In place of calculations or measurements, all entries below give a machine-learned model's estimate of what the named method would yield. Some random noise has been added.

In the case of an interstitial C atom at the Zr5Ge3/SiGe(100) interface (remark: an idealized interface), the segregation energy (minimum dopant energy over interface sites minus its energy within the semiconductor) from ML-estimated r2SCAN is -2.0 eV.
Note that the ML-estimated r²SCAN+rVV10 impurity-modified work of separation for the W(110)/Y2SiO5(-111) (X2 oxyorthosilicate type) interface after the addition of 10.6 atoms/nm² of Mg (remark: this method failed a lab check: a work of adhesion's change between two substrates) is 1.32 J m⁻².
Result for interstitial Pt attached to the SV cluster in diamond-cubic Ge (Fd-3m), ML-estimated HSE06 level, neutral-interstitial binding energy: 3.5 eV.
Our ML-estimated r2SCAN estimate of the segregation energy (best interface site versus semiconductor bulk, negative values favour pile-up) for the Ni interstitial placed at the YPt2 (relaxed from COD 2310882)-on-Si(110) interface (remark: an idealized interface) is about -1.1 eV.
Entry for W(110) on NbC(110) (rock salt type) with 3/4 ML of P where the two meet (remark: not checked against measurements): ML-estimated r2SCAN relaxed work of separation (cost per unit area of detaching the film, with the impurity on the more favourable face) = 2.0 J m⁻².
For a system consisting of V3Si (A15) on SiGe(110) with a single Se atom replacing Si at the interface (remark: an idealized interface), the ML-estimated r2SCAN bulk-to-interface segregation energy is about -2.2 eV.
The short answer is that the ML-estimated r2SCAN relaxed film-substrate work of separation for Mo(110) on C-terminated W2C(110) (ζ-Fe2N type) with H at a coverage of 3/4 ML trapped beneath the film (remark: not checked against measurements) is about 2.41 J m⁻².
When the Zr_i defect added to the dopant-decorated vacancy B3V in Si (remark: all defects neutral) is treated with ML-estimated HSE06, the interstitial-to-cluster binding energy is 5.1 eV.
Within the ML-estimated HSE06 approximation, the binding energy of the complex (energy cost of separating the pair) for neutral pair from neutral constituents for the vacancy-Ni pair (Va_Ge–Ni_Ge) in zinc-blende Si0.5Ge0.5 (an ordered alloy) takes the value 0.0 eV.
Note that the ML-estimated HSE06 pairing energy (positive = bound) for neutral defects for the (N_i–Mn_Ge) defect complex in tetragonal germanium dioxide is 2.1 eV.
The interstitial detachment energy (cost of moving the added interstitial far from the cluster, all species neutral) that ML-estimated HSE06 assigns to a vacancy whose nearest neighbours include one Sb in diamond cubic Si (Fd-3m) with the Cr interstitial attached is about 2.6 eV.
Applied to Al on a host lattice site at the buried interface of CuTe-covered Si(100) (remark: an idealized interface), ML-estimated r2SCAN gives the interface segregation energy as -1.5 eV.
At the ML-estimated r2SCAN level, the segregation energy per atom (most stable interface position minus a position inside the semiconductor) for a substitutional Sn atom where Mo3P meets Si(111) (remark: an idealized interface) is about 0.0 eV.
